ML estimates for possibly hypothetical materials (not calculations):

compound	symmetry	functional	highest LO frequency of the IR-active modes [cm⁻¹]
Ni4Nb2O9	P-3c1	ML-r2SCAN+U and HSE06	784
RbAlBr6	P1	ML-r2SCAN and r2SCAN+rVV10	422